Neural-network predictions for known or invented materials (not simulated directly):

| compound | theory | remark | valence band offset E_v(first layer) − E_v(second layer) [eV] |
|---|---|---|---|
| KNb0.75Ta0.25O3/PbTiO3 interface (substrate: LaScO3(001)) | an ML model of a dielectric-dependent hybrid + spin-orbit coupling | this method failed a lab check | -0.87 |
| β-AlGaO3/β-Al0.75In0.25GaO3 on β-Al1.25In0.25Ga0.5O3(001) | an ML model of a dielectric-dependent hybrid + spin-orbit coupling | this method failed a lab check | -0.10 |
| SrSnO3/BiGaO3 on K0.5Ag0.5TaO3(001) | an ML model of a dielectric-dependent hybrid + spin-orbit coupling | this method failed a lab check | -1.61 |
| Ca0.5Sr0.5SnO3/SrSn0.75Zr0.25O3 interface (substrate: Ca0.5Pb0.5Zr0.5Ge0.5O3(001)) | an ML model of a dielectric-dependent hybrid + spin-orbit coupling | this method failed a lab check | -0.07 |
| Sr0.5Ba0.5TiO3/Ca0.5Ba0.5HfO3 interface (substrate: Ba0.5Sr0.5ZrO3(001)) | an ML model of a dielectric-dependent hybrid + spin-orbit coupling | this method failed a lab check | 0.93 |
| KNbO3/Sr0.5Ba0.5ZrO3 interface (substrate: SrSnO3(001)) | an ML model of a dielectric-dependent hybrid + spin-orbit coupling | this method failed a lab check | 0.56 |
| PbTiO3/CaSn0.5Ge0.5O3 on KNbO3(001) | an ML model of a dielectric-dependent hybrid + spin-orbit coupling | this method failed a lab check | 1.68 |
| Ba0.5Ca0.5Hf0.25Sn0.75O3/PbTi0.75Hf0.25O3 interface (substrate: SrTiO3(001)) | an ML model of a dielectric-dependent hybrid + spin-orbit coupling | this method failed a lab check | -1.78 |
| SrHfO3/SrZr0.25Sn0.75O3 on LaScO3(001) | an ML model of a dielectric-dependent hybrid + spin-orbit coupling | this method failed a lab check | 0.11 |
| SrTiO3/Sr0.5Ca0.5Hf0.25Sn0.75O3 interface (substrate: KTaO3(001)) | an ML model of a dielectric-dependent hybrid + spin-orbit coupling | this method failed a lab check | 1.03 |
| LaIn0.5Sc0.5O3/Pb0.5Ba0.5ZrO3 interface (substrate: SrHf0.25Ti0.75O3(001)) | an ML model of a dielectric-dependent hybrid + spin-orbit coupling | this method failed a lab check | -0.64 |
| PbHfO3/SrSnO3 interface (substrate: KNbO3(001)) | an ML model of a dielectric-dependent hybrid + spin-orbit coupling | this method failed a lab check | 1.44 |
| β-Ga1.25Al0.75O3/β-In0.5Al0.5GaO3 interface (substrate: β-In0.25Ga1.75O3(001)) | an ML model of a dielectric-dependent hybrid + spin-orbit coupling | this method failed a lab check | -0.19 |
| Sr0.5Pb0.5Sn0.75Ti0.25O3/BiScO3 interface (substrate: SrTiO3(001)) | an ML model of a dielectric-dependent hybrid + spin-orbit coupling | this method failed a lab check | -0.21 |
| La0.5Y0.5Sc0.75Lu0.25O3/LaLuO3 interface (substrate: Ba0.5Sr0.5ZrO3(001)) | an ML model of a dielectric-dependent hybrid + spin-orbit coupling | this method failed a lab check | -0.10 |
| PbTi0.75Zr0.25O3/NaTaO3 interface (substrate: KTaO3(001)) | an ML model of a dielectric-dependent hybrid + spin-orbit coupling | this method failed a lab check | 1.08 |